Estimates for ideal, clean interfaces

Task: estimate the surrogate r2SCAN+rVV10 result for Fm-3m Ca(110) on F-43m GaP(110) (remark: this method failed a lab check: work of separation).
Answer: work of separation 2.22 J/m²

Q: What does surrogate r2SCAN+rVV10 give for rock-salt ThSe(100)/orthorhombic Sr3Sn2O7(100) (remark: this method failed a lab check: work of separation)?
A: The work of separation is 1.46 J/m².